Properties predicted by machine learning for possibly hypothetical materials (not calculations)

Y2CdSe4 [Fd-3m] by ML-r2SCAN+rVV10 shifted to the HSE06 gap -> 589 nm birefringence 0.0180
triclinic SrTaF6 [P-1, No. 2] by ML-r2SCAN shifted to the HSE06 gap -> 589 nm birefringence 0.027
monoclinic K2Fe(CO3)(AsO4) [P21/m, No. 11] by ML-r2SCAN+U shifted to the HSE06 gap -> 589 nm birefringence 0.108
monoclinic VP3Se6 [C2/m, No. 12] by ML-r2SCAN+rVV10 shifted to the HSE06 gap -> 589 nm birefringence 0.86
CoP3O9 [Pccn] by ML-r2SCAN+U shifted to the HSE06 gap -> 589 nm birefringence 0.135
rhombohedral Rb2PbGeCl6 [R3, No. 146] by ML-r2SCAN shifted to the HSE06 gap + spin-orbit coupling -> 589 nm birefringence 0.048
trigonal cesium scandium molybdate [P-3m1, No. 164] by ML-r2SCAN shifted to the HSE06 gap -> 589 nm birefringence 0.026
monoclinic GdVO3 [Pc, No. 7] by ML-r2SCAN+U shifted to the HSE06 gap -> 589 nm birefringence 0.201
monoclinic P3MnO7 [P2/c, No. 13] by ML-r2SCAN shifted to the HSE06 gap -> 589 nm birefringence 0.031
TlLuW2O8 [Pnma] by ML-r2SCAN shifted to the HSE06 gap -> 589 nm birefringence 0.035
MgAu2GeS4 [I222] by ML-r2SCAN+rVV10 shifted to the HSE06 gap -> 589 nm birefringence 0.213
Ca3In3Sn3As5P4 [P21/m] by ML-r2SCAN+rVV10 shifted to the HSE06 gap -> 589 nm birefringence 0.36
triclinic O2H2BBrF3N [P-1, No. 2] by ML-r2SCAN+rVV10 shifted to the HSE06 gap -> 589 nm birefringence 0.45
orthorhombic Mn4AlNiTe4 [Iba2, No. 45] by ML-r2SCAN+rVV10 shifted to the HSE06 gap -> 589 nm birefringence 0.34
CaY2TiO6 [R3] by ML-r2SCAN shifted to the HSE06 gap -> 589 nm birefringence 0.052
hexagonal PrHS [P-6m2, No. 187] by ML-r2SCAN shifted to the HSE06 gap -> 589 nm birefringence 0.047